1. LaHf₂O₆(IO₃) [Pbcm], lithium interstitial: ML-DD-RSH-CAM (remark: further charges may be stable) trap level Et − Ev (0/+) 4.28 eV
2. Bi₁₆Sn₁₅WO₅₆ [P1̄], nickel incorporated on the tungsten sublattice: ML-r²SCAN with HSE06 band edges (remark: further charges may be stable) trap level Et − Ev (0/+) 0.35 eV
3. Mg₄ZrN₄ [P1̄], beryllium incorporated on the magnesium sublattice: ML-HSE (remark: further charges may be stable) trap level Et − Ev (0/+) 0.42 eV
4. Au2ZnVO3S [Cm], Mg on Au's site: ML-HSE (remark: further charges may be stable) trap level Et − Ev (0/+) 0.90 eV
5. Cd₄ZnS₅ [R3m], indium incorporated on the cadmium sublattice: ML-DD-RSH-CAM (remark: further charges may be stable) trap level Et − Ev (0/+) 2.80 eV
6. SrSn₂F₆ [C2/c], vacancy on the fluorine sublattice: ML-DD-RSH-CAM (remark: further charges may be stable) trap level Et − Ev (0/+) 4.06 eV
7. LuTaO₄ [I4₁/a], lutetium interstitial: ML-r²SCAN with HSE06 band edges (remark: further charges may be stable) trap level Et − Ev (0/+) 4.79 eV
8. L-Mg₂NF, sulfur incorporated on the nitrogen sublattice: ML-r²SCAN with HSE06 band edges (remark: further charges may be stable) trap level Et − Ev (0/+) 3.59 eV
9. BaGeS₃ [C2/c], sulfur interstitial: ML-r²SCAN with HSE06 band edges (remark: further charges may be stable) trap level Et − Ev (0/+) 0.63 eV
10. C₆H₅K₂NaO₇ [P1̄], nitrogen incorporated on the oxygen sublattice: ML-DD-RSH-CAM (remark: further charges may be stable) trap level Et − Ev (0/+) 4.00 eV
11. Ca₅MgPo₆ [C2/m], strontium incorporated on the calcium sublattice: ML-r²SCAN+rVV10 with HSE06 band edges (remark: further charges may be stable) trap level Et − Ev (0/+) 0.01 eV
12. Ba₃NF₃ [P2₁/m], barium interstitial: ML-DD-RSH-CAM (remark: further charges may be stable) trap level Et − Ev (0/+) 2.98 eV
13. Ba₄Zr₃O₁₀ [I4/mmm], sulfur incorporated on the oxygen sublattice: ML-HSE (remark: further charges may be stable) trap level Et − Ev (0/+) 1.16 eV
14. NaPbB5O9 [P21/c], La on Pb's site: ML-HSE (remark: further charges may be stable) trap level Et − Ev (0/+) 4.61 eV
15. V₂O₅ [C2/m], chlorine incorporated on the oxygen sublattice: ML-r²SCAN+rVV10 with HSE06 band edges (remark: further charges may be stable) trap level Et − Ev (0/+) 2.52 eV
16. Zn3BeO4 [Pmn21], Al on Be's site: ML-HSE (remark: further charges may be stable) trap level Et − Ev (0/+) 3.47 eV
17. Bi₂WO₇ [Pc], samarium incorporated on the tungsten sublattice: ML-r²SCAN with HSE06 band edges (remark: further charges may be stable; 4f levels left out) trap level Et − Ev (0/+) 0.55 eV
18. ZnBe₃Se₄ [P4̄3m], scandium incorporated on the zinc sublattice: ML-r²SCAN with HSE06 band edges (remark: further charges may be stable) trap level Et − Ev (0/+) 2.43 eV
19. SiC [P3m1], arsenic incorporated on the silicon sublattice: ML-r²SCAN with HSE06 band edges (remark: further charges may be stable) trap level Et − Ev (0/+) 2.73 eV
20. YRhTeO6 [P-31c], Rh on Y's site: ML-DD-RSH-CAM (remark: further charges may be stable) trap level Et − Ev (0/+) 0.94 eV
21. Cs₃K₂Zn₂As₅P₄ [P1̄], phosphorus interstitial: ML-r²SCAN with HSE06 band edges (remark: further charges may be stable) trap level Et − Ev (0/+) 0.45 eV
22. CaBi₆V₄O₂₀ [P1̄], hydrogen interstitial: ML-r²SCAN with HSE06 band edges (remark: further charges may be stable) trap level Et − Ev (0/+) 2.78 eV
23. GaTaO4 [P2/c], interstitial Ta: ML-r²SCAN with HSE06 band edges (remark: further charges may be stable) trap level Et − Ev (0/+) 4.33 eV
24. BaTi2O5 [Pnma], interstitial H: ML-r²SCAN with HSE06 band edges (remark: further charges may be stable) trap level Et − Ev (0/+) 3.80 eV